Estimates for ideal, clean interfaces

{"compound": "cubic AgBr(111) with an InSe(0001) [P-6m2] overlayer", "method": "ML-estimated r2SCAN+rVV10", "work of separation (WoS) [J m-2]": 0.37}
{"compound": "trigonal ZrS2(0001) with a cubic LaRu2(100) overlayer", "method": "ML-estimated r2SCAN+rVV10", "remark": "this method failed a lab check: work of separation", "work of separation (WoS) [J m-2]": 1.69}
{"compound": "CuAl2-structured Ta2Si(112) with a Ca(111) overlayer", "method": "ML-estimated r2SCAN+rVV10", "remark": "this method has passed no lab check, and failed one on pairs that react", "interfacial cleavage energy [J m-2]": 2.31}
{"compound": "rhombohedral KLaO2(0001) with a tetragonal CoSn2(100) overlayer", "method": "ML-estimated r2SCAN+rVV10", "remark": "this method failed a lab check: work of separation", "work of separation (WoS) [J m-2]": 0.42}
{"compound": "lithium metasilicate-structured Li2SiO3(100) with a Cu(001) overlayer", "method": "ML-estimated r2SCAN+rVV10", "remark": "this method failed a lab check: a work of adhesion's change between two substrates", "interfacial cleavage energy [J m-2]": 0.52}
{"compound": "anosovite-type Ta3N5(001) with a marcasite-type NiSb2(010) overlayer", "method": "ML-estimated r2SCAN+rVV10", "remark": "this method failed a lab check: work of separation", "work of separation (WoS) [J m-2]": 1.13}
{"compound": "cubic Rb2PtCl6(110) with a cubic Rb3AuO(110) overlayer", "method": "ML-estimated r2SCAN+rVV10", "work of separation (WoS) [J m-2]": 0.46}
{"compound": "tetragonal BaTe3(100) with a face-centered cubic Au(111) overlayer", "method": "ML-estimated r2SCAN+rVV10", "remark": "this method failed a lab check: work of separation", "work of separation (WoS) [J m-2]": 0.89}
{"compound": "FeSi-structured RhSi(001) with a Pd(001) overlayer", "method": "ML-estimated r2SCAN+rVV10", "remark": "this method has passed no lab check, and failed one on pairs that react", "interfacial cleavage energy [J m-2]": 3.54}
{"compound": "P4/mmm CoPt(101) on Fm-3m Ag(111)", "method": "ML-estimated r2SCAN+rVV10", "work of separation (WoS) [J m-2]": 2.67}
{"compound": "rhombohedral B6As(10-11) with a CsCl-type TiRe(110) overlayer", "method": "ML-estimated r2SCAN+rVV10", "remark": "this method failed a lab check: work of separation", "work of separation (WoS) [J m-2]": 4.99}
{"compound": "rhombohedral Sb(0001) with an orthorhombic V6Si5(011) overlayer", "method": "ML-estimated r2SCAN+rVV10", "work of separation (WoS) [J m-2]": 1.5}